These calculated values have been blurred a little, so none is exact.

The approximate r2SCAN dopant segregation energy (interface minus Si bulk) for the Si/Si0.75Ge0.25(001) heterojunction with Li incorporated interstitially at the interface (0.83×10¹⁴ per cm²) (remark: the alloy is an ordered stand-in) is about 0.0 eV.
Property: ΔE_seg (In0.25Ga0.75N bulk → interface); system: substitutional Al on the Ga or In site at the In0.25Ga0.75N/GaN(0001) heterointerface (2.85×10¹⁴ per cm²); approximate HSE06 value: about -0.01 eV.
If you need the ΔE_seg (GaSb bulk → interface) for P in place of Sb at the interface of InAs on GaSb(001) (1.33×10¹⁴ per cm²), approximate r2SCAN gives about -0.1 eV.
Going by approximate r2SCAN, the ΔE_seg (Si0.5Ge0.5 bulk → interface) for Si0.5Ge0.5 on Ge(001) with a substitutional Pb impurity (Ge or Si site) at the interface (1.55×10¹⁴ per cm²) (remark: the alloy is an ordered stand-in) should be -0.05 eV.
This section concerns Si0.5Ge0.5 on (001) Si with Sb substitution for either Ge or Si at the interface (1.69×10¹⁴ per cm²) (remark: the alloy is an ordered stand-in), whose dopant segregation energy (interface minus Si bulk) in approximate r2SCAN is about -0.05 eV.
The entry for the Si/Si0.75Ge0.25(001) heterojunction with Cu incorporated interstitially at the interface (0.83×10¹⁴ per cm²) (remark: the alloy is an ordered stand-in) records the approximate r2SCAN dopant segregation energy (interface minus Si bulk) as 0.04 eV.
Our approximate HSE06 estimate of the dopant segregation energy (interface minus Si bulk) for the Si/Si0.75Ge0.25(001) heterojunction with Li incorporated interstitially at the interface (1.66×10¹⁴ per cm²) (remark: the alloy is an ordered stand-in) is about -0.1 eV.
Property: ΔE_seg (GaAs bulk → interface); system: substitutional Sc on the Al or Ga site at the Al0.5Ga0.5As/GaAs(001) heterointerface (1.56×10¹⁴ per cm²); approximate r2SCAN value: -0.16 eV.
In the case of the In0.5Al0.5As/In0.5Ga0.5As(001) heterojunction with an interfacial P_As defect (1.44×10¹⁴ per cm²), the ΔE_seg (In0.5Al0.5As bulk → interface) from approximate HSE06 is 0.00 eV.
Note that the approximate r2SCAN ΔE_seg (In0.5Ga0.5As bulk → interface) for substitutional Fe on the Ga or In site at the In0.5Ga0.5As/InP(001) heterointerface (1.43×10¹⁴ per cm²) is -0.04 eV.
Approximate HSE06 puts the ΔE_seg (In0.25Ga0.75As bulk → interface) for substitutional Mn on the Ga or In site at the In0.25Ga0.75As/GaAs(001) heterointerface (1.56×10¹⁴ per cm²) at 0.10 eV.
For Cd in place of Al, Ga or In at the interface of In0.5Al0.5P on In0.5Ga0.5P(001) (1.55×10¹⁴ per cm²), we find the approximate r2SCAN ΔE_seg (In0.5Ga0.5P bulk → interface) to be 0.03 eV.
If approximate HSE06 is used for Ge in place of Ga or In at the interface of In0.5Ga0.5As on InP(001) (1.43×10¹⁴ per cm²), the resulting ΔE_seg (InP bulk → interface) is -0.2 eV.
The approximate r2SCAN data give the dopant segregation energy (interface minus Ge bulk) for Zn substituting for Ge at the interface between GaAs and the Ge(110) substrate (1.46×10¹⁴ per cm²) as about -0.15 eV.
For Si0.5Ge0.5 on (110) Si with C substitution for either Ge or Si at the interface (0.6×10¹⁴ per cm²) (remark: the alloy is an ordered stand-in), we find the approximate r2SCAN ΔE_seg (Si0.5Ge0.5 bulk → interface) to be about -0.13 eV.
